Estimates from a network trained on simulations.

We ran ML-r²SCAN with hybrid band edges on amorphous B0.7Hf0.3O1.65 on GaN (remark: a learned potential made the glass; this method failed a lab check) and found that its conduction-band offset (B0.7Hf0.3O1.65 minus GaN) is 3.44 eV.

When the La_Mo–Mo_La double antisite in LaMoO4 (C2/m, monoclinic) (charge: 0) is calculated with ML-r²SCAN+U, the close anti-site pair energy is 3.21 eV.

We ran ML-r²SCAN+U+rVV10 and HSE06 on Cs2CuCl4 (Pnma, orthorhombic) and found that its low-frequency dielectric constant is 6.17.

When LiCaUF8 (P1, triclinic) is calculated with ML-r²SCAN+U, the formation energy per atom is -3.77 eV per atom.

When the point defect O(i) in SrZn3O4 (Cm, monoclinic) is calculated with ML-DFT-HSE06 (remark: further charges may be stable), the (1+/0) CTL above the VBM is 0.79 eV.

We ran ML-DFT-r2SCAN on Na2HgSiSe4 (I-4, tetragonal) and found that its bulk elastic modulus is 28.6 GPa.

We ran ML-DFT-r2SCAN on Ca and Mg on each other's sites in CaLaMg4 (Imm2) (charge: 0) and found that its close anti-site pair energy is 0.59 eV.

When AgZnBSe3 (P63cm, hexagonal) is calculated with ML-r²SCAN+rVV10, the effective mass of a hole (m*h) is 0.88 mₑ.

We ran ML-r²SCAN+rVV10 with HSE06 band edges on a monoclinic Cu2GeSe3(010)/tetragonal Cu2CdGeTe4(001) stack and found that its valence-band offset (Cu2GeSe3 minus Cu2CdGeTe4) is -0.15 eV.

When Cu4Ga (I4/m, tetragonal) is calculated with ML-r²SCAN, quasi-harmonic to first order, the average linear CTE at 300 K (r2SCAN) is 16.5 ppm/°C.

We ran ML-DD-r²SCANH with spin-orbit coupling on Li2HfS3 (C2/c, monoclinic) and found that its estimated electronic band gap is 2.86 eV.

When Cd2SnO3F2 (Pm, monoclinic) is calculated with ML-DFT-r2SCAN (remark: without LO-TO splitting), the maximum zone-center phonon frequency (no LO-TO splitting) is 673 1/cm.

When amorphous Si66Al34 oxynitride with 29% N is calculated with ML-r²SCAN with HSE06's shift (remark: a learned potential made the glass; this method failed a lab check), the estimated Tauc gap energy ET is 5.58 eV.

We ran ML-DFT-r2SCAN on Mg2Nb3Cr12Ga (Pm, monoclinic) and found that its G-modulus is 78 GPa.

We ran ML-DFT-r2SCAN on La2Ni4RhGe3 (C2/m, monoclinic) and found that its estimated electronic band gap is 0.00 eV.

When amorphous Ni55Nb45 oxide is calculated with ML-r²SCAN with HSE06's shift (remark: a learned potential made the glass; this method failed a lab check), the estimated Tauc gap energy ET is 4.05 eV.

We ran ML-DFT-r2SCAN on K2Zn3SiAs4 (C222, orthorhombic) and found that its low-frequency dielectric constant is 15.3.

We ran an ML model of a dielectric-dependent hybrid + spin-orbit coupling on the KTaO3/La0.5Bi0.5ScO3 heterojunction, coherently strained to (001)-oriented La0.5Y0.5ScO3 (remark: this method failed a lab check) and found that its conduction-band offset (La0.5Bi0.5ScO3 minus KTaO3) is 1.00 eV.

We ran ML-r²SCAN+rVV10 on RaCa3Y2MgBi2Se11 (Imm2, orthorhombic) and found that its effective mass of a hole (m*h) is 0.67 mₑ.

We ran ML-r²SCAN+rVV10 on amorphous B48Si44P8 oxide (remark: a learned potential made the glass) and found that its volumetric mass density is 2.07 g cm⁻³.

When 52.7Ta2O5-47.3MgO glass (mol%) is calculated with ML-r²SCAN with HSE06's shift (remark: a learned potential made the glass; this method failed a lab check), the estimated Tauc gap energy ET is 4.82 eV.

We ran ML-r²SCAN+rVV10 on the VNiTe4 homobilayer (remark: this method failed a lab check) and found that its work of adhesion (Wad) is 0.391 J m⁻².

We ran ML-HSE06 on a learned potential's paths on Ta diffusion via vacancies in TaZn2P3 (Cmc21, orthorhombic) (ion charge: 2, path: the easiest) and found that its migration energy is 1.76 eV.

When PaTa7MnSi3 (R-3m) is calculated with ML-DFT-r2SCAN, the Drude plasma frequency is 2.35 eV.

We ran ML-r²SCAN+rVV10 on a neutral Si vacancy in Ra9Zr2Si3I10 (P-1) (Si-rich) and found that its formation energy E_f is 2.09 eV.

We ran ML-DFT-r2SCAN on the (10-17) facet of La2RuIr3 (R-3m, rhombohedral) and found that its work function φ is 3.14 eV.

We ran ML-RPBE on the (210) facet of KAu3Te4 (Pm-3n, cubic) and found that its RPBE adsorption energy of CO is -0.28 eV.

When the point defect Fe(As) in AlAsO4 (I-4, tetragonal) is calculated with ML-DD-RSH-CAM (remark: further charges may be stable), the (1+/0) CTL above the VBM is 2.41 eV.

When ThBeTl2TeO3 (Pnma) is calculated with ML-r²SCAN+rVV10, the G-modulus is 22.2 GPa.

We ran ML-r²SCAN+rVV10 with HSE06 band edges on Pm-3m NdZn(100) on P4/nmm PrOCl(001) (remark: this method failed a lab check; 4f levels left out) and found that its electron Schottky barrier is 1.10 eV.

When P63/mmc NiSb(10-10) on R-3m TlBiS2(01-12) is calculated with ML-r²SCAN+rVV10 (remark: this method failed a lab check), the ideal work of separation (W_sep) is 0.54 J m⁻².

When Pr3Nd2Ti4Ga3O20 (R3m, rhombohedral) is calculated with ML-PBE0 (remark: without LO-TO splitting), the maximum zone-center phonon frequency (no LO-TO splitting) is 823 1/cm.